Predictions of a model fitted to DFT (not simulated directly).

GaCr5S8 (Cm)
functional: ML-DFT (r2SCAN)
conduction-band effective mass: 2.50 mₑ

tungsten, dilute limit of As doping
functional: ML-DFT (r2SCAN)
solution energy referenced to the solute's elemental chemical potential: 1.93 eV

K3VO3S (P21/m), hydrogen interstitial
functional: ML-hybrid DFT (HSE06)
remark: further charges may be stable
transition level ε(1+/0) measured from the VBM: 2.51 eV

niobium disulfide–1L-ZrSe3 interface
functional: ML-r²SCAN+rVV10 with HSE06 band edges
remark: this method failed a lab check
Schottky barrier to the conduction band: 1.13 eV